crystal & space group & theory & interband contribution to ε_2 at 5 eV \\
\hline
Mg6Al5 & Immm & ML-r²SCAN & 1.16 \\